Machine-learning estimates, not calculations

compound & symmetry & case & functional & remark & result \\
\hline
θ-aluminum(III) oxide & C2/m & pair made of a N substitutional on O and a W substitutional on Al & ML-HSE06 hybrid DFT & shallow levels aren't counted & transition level above valence band (+1/0) 3.75 eV \\
zinc-blende GaAs & F-43m & Ca on Ga's site next to interstitial Ni & ML-HSE06 hybrid DFT & shallow levels aren't counted & transition level above valence band (0/-1) 0.55 eV \\
InGaZnO$_4$ (indium gallium zinc oxide) & P2/m & pair made of a B substitutional on In and a Ti substitutional on Ga, long-range-ordered alloy & ML-HSE06 hybrid DFT & shallow levels aren't counted & transition level above valence band (+2/+1) 0.06 eV \\
rutile GeO2 & P42/mnm & Ta on Ge's site next to interstitial Cl & ML-estimated HSE06 hybrid DFT & shallow levels aren't counted & transition level above valence band (+2/0) 2.54 eV \\
m-hafnium(IV) oxide & - & pair made of a C substitutional on Hf and a W substitutional on Hf & surrogate HSE06 hybrid DFT & shallow levels aren't counted & transition level above valence band (-3/-4) 4.96 eV \\
2H-MoS2 & P63/mmc & Mg on Mo's site next to P on Mo's site & estimated HSE06 hybrid DFT & shallow levels aren't counted & transition level above valence band (-2/-3) 1.07 eV \\
wurtzite aluminium nitride & - & pair made of a Lu substitutional on Al and a Si substitutional on N & ML-predicted HSE06 hybrid DFT & shallow levels aren't counted & transition level above valence band (+1/0) 2.25 eV \\
4H-carborundum & P6$_3$mc & pair made of a Pd substitutional on Si and N in an interstitial position & estimated HSE06 hybrid DFT & shallow levels aren't counted & transition level above valence band (+1/0) 0.79 eV \\
2H-tungsten(IV) sulfide & P6$_3$/mmc & pair made of a La substitutional on W and a N substitutional on S & ML-HSE06 hybrid DFT & shallow levels aren't counted & transition level above valence band (-1/-2) 0.95 eV \\
bixbyite In2O3 & Ia-3 & C on In's site next to Sn on In's site & ML-estimated HSE06 hybrid DFT & shallow levels aren't counted & transition level above valence band (+3/+2) 0.15 eV \\
ordered Hf$_{0.5}$Zr$_{0.5}$O$_2$ & Pc & pair made of a Se substitutional on O and a Ti substitutional on Hf, long-range-ordered alloy & estimated HSE06 hybrid DFT & shallow levels aren't counted & transition level above valence band (+2/0) 1.93 eV \\
zinc-blende Si$_{0.5}$Ge$_{0.5}$ & - & pair made of a C substitutional on Ge and Ni in an interstitial position, long-range-ordered alloy & ML-HSE06 hybrid DFT & shallow levels aren't counted & transition level above valence band (+1/0) 0.01 eV \\
rhombohedral perovskite lanthanum aluminium oxide & - & pair made of a Sn substitutional on La and a Ta substitutional on La & ML-HSE06 hybrid DFT & shallow levels aren't counted & transition level above valence band (+1/0) 4.09 eV \\
diamond cubic elemental silicon & Fd-3m & pair made of C in an interstitial position and Ni in an interstitial position & ML-estimated HSE06 hybrid DFT & shallow levels aren't counted & transition level above valence band (+1/0) 0.18 eV \\
MgO (magnesium monoxide) & Fm-3m & pair made of Cu in an interstitial position and N in an interstitial position & ML-predicted HSE06 hybrid DFT & shallow levels aren't counted & transition level above valence band (+2/+1) 2.16 eV \\
BN & F-43m & P on N's site next to Zn on B's site & ML-predicted HSE06 hybrid DFT & shallow levels aren't counted & transition level above valence band (+3/+1) 0.6 eV \\
tetragonal SrTiO3 & I4/mcm & Ag on Sr's site next to a vacancy of Sr & ML-HSE06 hybrid DFT & shallow levels aren't counted & transition level above valence band (-2/-3) 0.84 eV \\
cubic yttrium sesquioxide & Ia-3 & pair made of a Li substitutional on Y and Li in an interstitial position & ML-estimated HSE06 hybrid DFT & shallow levels aren't counted & transition level above valence band (0/-1) 1.01 eV \\
baddeleyite (zirconium(IV) oxide) & - & pair made of an As substitutional on O and H in an interstitial position & ML-predicted HSE06 hybrid DFT & shallow levels aren't counted & transition level above valence band (+8/+6) 0.68 eV \\
α-quartz silicon(IV) oxide & P3$_2$21 & pair made of a Ge substitutional on Si and a Sc substitutional on Si & ML-predicted HSE06 hybrid DFT & shallow levels aren't counted & transition level above valence band (+1/0) 0.36 eV \\
rutile TiO2 & P42/mnm & Ga on O's site next to interstitial N & ML-estimated HSE06 hybrid DFT & shallow levels aren't counted & transition level above valence band (+8/+7) 0.52 eV \\
C & Fd-3m & La on C's site next to interstitial O & estimated HSE06 hybrid DFT & shallow levels aren't counted & transition level above valence band (0/-1) 3.09 eV \\
beta-trisilicon tetranitride & - & pair made of a C substitutional on Si and a Zr substitutional on Si & surrogate HSE06 hybrid DFT & shallow levels aren't counted & transition level above valence band (+1/0) 0.74 eV \\
2H-tungsten(IV) selenide & - & pair made of a Te substitutional on Se and a Se vacancy & estimated HSE06 hybrid DFT & shallow levels aren't counted & transition level above valence band (0/-1) 1.08 eV \\